Surrogate-model predictions for possibly hypothetical materials (not calculations).

Compound	Symmetry	System	Functional	Remark	Result
(20-1) CaMgZnP2 surface	P2/m, #10	-	ML-r2SCAN+rVV10	-	surface energy 0.76 J/m2
PaTe3	Pmmn	(001) surface	ML-r2SCAN+rVV10	-	work function 4.89 eV
tetragonal AlInP2(001) [zincblende (100)] deposited on cubic SiGe(110)	-	-	ML-r2SCAN+rVV10	this method failed a lab check	work of separation 1.57 J/m²
Rb3NaScAl3F16	R-3m, #166	-	ML-r2SCAN	without LO-TO splitting	top optical phonon 694 cm-1
SrRhScSe3	Cmcm, #63	-	ML-r2SCAN	-	predicted band gap 0.00 eV
ZrZn3As4	P3m1, #156	-	ML-r2SCAN	-	bulk modulus 76 GPa
Ru3Si–a-HfO2 interface	-	-	ML-r2SCAN	a learned potential made the glass	unrelaxed work of separation 1.83 J/m²
OsNi3	Imm2	-	ML-r2SCAN	-	plasma frequency 4.54 eV
Td-WTe2 contact to ML MoTe2	-	-	ML-r2SCAN+rVV10 with HSE06 band edges	this method failed a lab check	electron barrier 0.97 eV
La2Co2As2O	I4/mmm, #139	-	ML-r2SCAN	-	bulk modulus 96 GPa
Ni3Ta–a-Al2O3 interface	-	-	ML-r2SCAN	a learned potential made the glass	unrelaxed work of separation 1.80 J/m²
YF3(010) (β-YF3 type)/Ce(001) interface	-	-	ML-r2SCAN+rVV10	this method failed a lab check	work of separation 0.65 J/m²
Lu3Pt–a-ZrO2 interface, with 4.5 interfacial O atoms per nm²	-	-	ML-r2SCAN	a learned potential made the glass	unrelaxed work of separation 4.74 J/m²
melt-quenched amorphous (SiO2)0.795(B2O3)0.12(Al2O3)0.054(La2O3)0.03	-	-	ML-r2SCAN	a learned potential made the glass	static dielectric constant 4.68
iron tetraphosphide	P2_1/c, #14	H interstitial, at the chemical potential limit most favorable to the defect	ML-r2SCAN with HSE06 band edges	further charges may be stable	formation energy with Fermi level in mid gap 1.49 eV
Pb(001) on C(111) (diamond structure)	-	-	ML-r2SCAN+rVV10 with HSE06 band edges	-	electron barrier 3.78 eV
a-Zr0.9P0.1O2.05 in contact with 4H-SiC	-	-	ML-r2SCAN with hybrid band edges	a learned potential made the glass; this method failed a lab check	electron barrier 0.58 eV
HfNiRu3	Pnma	-	ML-r2SCAN	-	energy of formation -0.23 eV/atom
CdGaScTe4	I-4	-	ML-G0W0 with spin-orbit coupling	-	predicted band gap 2.25 eV
CaHf–a-SiO2 interface	-	-	ML-r2SCAN	a learned potential made the glass	unrelaxed work of separation 2.84 J/m²
Sr3Zr4Zn3O14	Pc, #7	-	ML-HSE06	-	predicted band gap 4.93 eV
cubic FeNi3(111) on a tetragonal Ag4SiO4(101) substrate	-	-	ML-r2SCAN+rVV10 with HSE06 band edges	this method failed a lab check	electron barrier 0.44 eV
monolayer Bi2Te3 on Zn(0001)	-	-	ML-r2SCAN+rVV10	-	unrelaxed work of separation 0.45 J/m²
cubic BaO(100)/hexagonal BN(0001) heterostructure	-	-	ML-r2SCAN+rVV10 with HSE06 band edges	-	valence offset (film less substrate) 2.73 eV